Estimated by a model fitted to DFT

crystal; symmetry; system; functional; remark; result
wurtzite beryllium monoxide; P63mc, No. 186; Te substitutional on O adjacent to a Zr substitutional on Be; ML-predicted hybrid DFT (HSE06); shallow levels aren't counted; (4−/2−) level relative to the valence band maximum 9.31 eV
bixbyite In2O3; Ia-3; N on O's site next to Se on O's site; estimated hybrid DFT (HSE06); shallow levels aren't counted; (1−/1+) level relative to the valence band maximum 2.21 eV
monoclinic gallium sesquioxide; -; Sr substitutional on Ga adjacent to an Y substitutional on Ga; estimated hybrid DFT (HSE06); -; binding energy (neutral pair from neutral constituents, positive = bound) 0.1 eV
alpha-quartz germanium(IV) oxide; P3121, No. 152; N substitutional on O adjacent to a Se substitutional on O; ML-estimated hybrid DFT (HSE06); shallow levels aren't counted; (1+/2+) level's depth below the conduction band minimum 4.21 eV